monoclinic Mo6NaRbCs4F24 (P2_1, no. 4)
functional: ML-r2SCAN+U and HSE06
electronic permittivity: 2.26

monoclinic Sr4TbO10B3 (Cm, no. 8)
functional: ML-hybrid DFT (HSE06)
electronic permittivity: 2.87

monoclinic NaFe3Se2O14H6 (C2, no. 5)
functional: ML-r2SCAN+U and HSE06
electronic permittivity: 3.35

monoclinic Be4S5 (C2/c, no. 15)
functional: ML-DFT (r2SCAN)
electronic permittivity by r2SCAN: 5.26

orthorhombic PbBF4Cl (Pmn2_1, no. 31)
functional: ML-DFT (r2SCAN)
electronic permittivity by r2SCAN: 2.98

triclinic Co2Cr2ClO8F (P1, no. 1)
functional: ML-r2SCAN+U and HSE06
electronic permittivity: 4.18

tetragonal HfCuKS3 (I-4, no. 82)
functional: ML-DFT (r2SCAN)
electronic permittivity by r2SCAN: 5.53

tetragonal Ga2In4BeF8 (I-4m2, no. 119)
functional: ML-r2SCAN and r2SCAN+rVV10
electronic permittivity: 5.79

Ag2CdGeSe2S2 (C2)
functional: ML-DFT (r2SCAN)
electronic permittivity by r2SCAN: 7.50

tetragonal ScNaO2 (P42_12, no. 90)
functional: ML-hybrid DFT (HSE06)
electronic permittivity: 3.36

monoclinic CdC4N2H4Cl2 (C2/m, no. 12)
functional: ML-hybrid DFT (HSE06)
electronic permittivity: 3.05

monoclinic Sc2AgKO4 (Cm, no. 8)
functional: ML-r2SCANh
electronic permittivity: 4.10

orthorhombic AlAgOS (I2_12_12_1, no. 24)
functional: ML-DFT (r2SCAN)
electronic permittivity: 4.73

rhombohedral NiBa2Te3O12 (R-3m, no. 166)
functional: ML-hybrid DFT (HSE06)
electronic permittivity: 3.57

tetragonal Sr2CaB2N4 (P4/m, no. 83)
functional: ML-DFT (r2SCAN)
electronic permittivity by r2SCAN: 4.13

Ag2Cr3Hf4Sn3O24 (R-3m)
functional: ML-DFT (r2SCAN)
electronic permittivity: 4.35

GeNbF7 (P21)
functional: ML-hybrid DFT (HSE06)
electronic permittivity: 2.62

cubic Sc2Sr4AsPO12 (Fm-3m, no. 225)
functional: ML-DFT (r2SCAN)
electronic permittivity by r2SCAN: 4.01

trigonal IrAlBiO6 (P-31c, no. 163)
functional: ML-hybrid DFT (HSE06)
electronic permittivity: 10.2

tetragonal Sc2Cd2O5 (P4/mmm, no. 123)
functional: ML-DFT (r2SCAN)
electronic permittivity by r2SCAN: 4.55

triclinic NbRa3O6 (P1, no. 1)
functional: ML-r2SCAN and HSE06
electronic permittivity: 4.16

triclinic V2Cu2Tl3O8 (P-1, no. 2)
functional: ML-hybrid DFT (HSE06)
electronic permittivity: 4.62

monoclinic SiPBr2OF17 (P2_1/c, no. 14)
functional: ML-hybrid DFT (HSE06)
electronic permittivity: 2.05

trigonal UScBiO6 (P-31c, no. 163)
functional: ML-hybrid DFT (HSE06)
electronic permittivity: 5.02

CsKNaPO4 (P213)
functional: ML-DFT (r2SCAN)
electronic permittivity by r2SCAN: 2.45

orthorhombic MgTe5As14Ru9 (Pnnm, no. 58)
functional: ML-DFT (r2SCAN)
electronic permittivity by r2SCAN: 19.9

hexagonal PSi2N3 (P6_3/mmc, no. 194)
functional: ML-DFT (r2SCAN)
electronic permittivity by r2SCAN: 4.97

rhombohedral Mg2Ba4B3C9O15P9 (R3, no. 146)
functional: ML-DFT (r2SCAN)
electronic permittivity by r2SCAN: 3.58

Hg3BeTe4 (I-42m)
functional: ML-r2SCAN and r2SCAN+rVV10
electronic permittivity: 11.6

rhombohedral AgInCd6Zn11S19 (R3m, no. 160)
functional: ML-r2SCAN and r2SCAN+rVV10
electronic permittivity: 5.68

tetragonal ZnScAc3O7 (P-42_1c, no. 114)
functional: ML-DFT (r2SCAN)
electronic permittivity by r2SCAN: 4.23

triclinic Be6Ge2SiO12 (P-1, no. 2)
functional: ML-DFT (r2SCAN)
electronic permittivity: 2.99